Approximate values from a learned model for known or invented materials (not calculations).

We ran ML-RPBE on the Y<sub>2</sub>Ru<sub>3</sub>Ge<sub>5</sub> (011) surface (Ibam) and found that its N adsorption energy (RPBE) is 0.01 eV.
When In0.8125Ga0.1875As/AlAs0.4375Sb0.5625 on In0.375Al0.625As(001) is calculated with ML-HSE06 with spin–orbit coupling (remark: this method failed a lab check), the conduction band step from the first layer to the second layer is 0.96 eV.
When Pr<sub>2</sub>Mn<sub>2</sub>Sb<sub>6</sub>O<sub>23</sub> (P-42m) is calculated with ML-r2SCAN+U, the static relative permittivity is 13.2.
When non-crystalline Y<sub>2</sub>O<sub>3</sub>-doped SiO<sub>2</sub> (11.7 mol% Y<sub>2</sub>O<sub>3</sub>) is calculated with ML-r2SCAN+rVV10 (remark: a learned potential made the glass), the density (d) is 2.88 g/cm³.